Machine-learning estimates, not calculations

Immm V3B4(001) on Pm-3m LaAlO3(110) by ML-predicted r2SCAN+rVV10 (remark: this method failed a lab check: work of separation) -> work of separation (WoS) 2.2 J/m^2
trigonal CaMg2N2(0001) on top of tetragonal AuI(001) by ML-predicted r2SCAN+rVV10 -> work of separation (WoS) 0.35 J/m^2
cubic Si(100) on top of orthorhombic Sr2Ta2O7(010) by ML-predicted r2SCAN+rVV10 -> work of separation (WoS) 0.92 J/m^2
Fm-3m LaSe(100) on I-42m Cu2ZnGeSe4(001) by ML-predicted r2SCAN+rVV10 (remark: this method failed a lab check: work of separation) -> work of separation (WoS) 1.24 J/m^2
rhombohedral AgScO2(0001) on top of orthorhombic SrZnO2(001) by ML-predicted r2SCAN+rVV10 -> work of separation (WoS) 1.35 J/m^2
Pm-3m TmIn3(100) on Fm-3m Pt(110) by ML-predicted r2SCAN+rVV10 -> work of separation (WoS) 4.27 J/m^2
hexagonal NbN(10-10) on top of tetragonal MnO2(100) by ML-predicted r2SCAN+rVV10 (remark: this method failed a lab check: work of separation) -> work of separation (WoS) 1.61 J/m^2
Pd(111) on a TiSi(110) (FeB type) substrate by ML-predicted r2SCAN+rVV10 (remark: this method has passed no lab check, and failed one on pairs that react) -> interfacial cleavage energy 3.94 J/m^2
orthorhombic MoP2(010) on top of orthorhombic Ni3B(001) by ML-predicted r2SCAN+rVV10 -> work of separation (WoS) 4.23 J/m^2
rhombohedral B13C2(0001) on top of orthorhombic GdScO3(110) by ML-predicted r2SCAN+rVV10 (remark: this method failed a lab check: work of separation) -> work of separation (WoS) 2.92 J/m^2
cubic Cr(100) on top of cubic Al(111) by ML-predicted r2SCAN+rVV10 -> work of separation (WoS) 3.19 J/m^2
Fd-3m HfW2(100) on I41/a CaMoO4(001) by ML-predicted r2SCAN+rVV10 (remark: this method failed a lab check: work of separation) -> work of separation (WoS) 2.85 J/m^2
tetragonal NbIr(110) on top of cubic HfIr3(100) by ML-predicted r2SCAN+rVV10 -> work of separation (WoS) 7.83 J/m^2
P4/mmm CuAu(110) on Cmcm YGe(001) by ML-predicted r2SCAN+rVV10 -> work of separation (WoS) 2.48 J/m^2
trigonal Ta2N(10-10) on top of monoclinic Lu2WO6(101) by ML-predicted r2SCAN+rVV10 (remark: this method failed a lab check: work of separation) -> work of separation (WoS) 3.1 J/m^2
tetragonal In(001) on top of orthorhombic Cu3Sn(100) by ML-predicted r2SCAN+rVV10 -> work of separation (WoS) 1.44 J/m^2
orthorhombic Ag2GeS3(100) on top of trigonal MgI2(0001) by ML-predicted r2SCAN+rVV10 -> work of separation (WoS) 0.22 J/m^2
I4/mmm In(110) on I-42d CdSnAs2(110) by ML-predicted r2SCAN+rVV10 (remark: this method failed a lab check: work of separation) -> work of separation (WoS) 0.95 J/m^2
cubic TmIn3(100) on top of cubic Ni(111) by ML-predicted r2SCAN+rVV10 -> work of separation (WoS) 3.06 J/m^2
Fm-3m Ni(100) on P63/mmc PtSb(10-11) by ML-predicted r2SCAN+rVV10 -> work of separation (WoS) 3.07 J/m^2
orthorhombic Cu3Ge(100) on top of triclinic Ca2V2O7(001) by ML-predicted r2SCAN+rVV10 (remark: this method failed a lab check: work of separation) -> work of separation (WoS) 0.62 J/m^2
tetragonal SnO(001) on top of tetragonal ZnGa2Se4(100) by ML-predicted r2SCAN+rVV10 -> work of separation (WoS) 0.25 J/m^2
trigonal IrGe4(0001) on top of hexagonal Dy(0001) by ML-predicted r2SCAN+rVV10 -> work of separation (WoS) 3.48 J/m^2
TiAl(101) on a Ta2O5(100) (B-type pentoxide type) substrate by ML-predicted r2SCAN+rVV10 (remark: this method failed a lab check: a work of adhesion's change between two substrates) -> interfacial cleavage energy 1.73 J/m^2